Machine-learning estimates for possibly hypothetical materials.

Crystal & Space group & Theory & Remark & Result \\
\hline
Ti₄Rh₄V & I4/mmm & ML-r²SCAN & - & predicted band gap 0.00 eV \\
CaLa2Br2 & P63/mmc & ML-HSEsol & - & predicted band gap 0.00 eV \\
Fm-3m CeO2(110) on I-42d CuGaS2(101) & - & ML-r2SCAN+rVV10 with HSE06 band edges & - & valence offset (film less substrate) -1.94 eV \\
Be₃Ta/a-ZrO₂ interface, with 7 interfacial O atoms per nm² & - & ML-r²SCAN & a learned potential made the glass; this method failed a lab check & effective work function 3.77 eV \\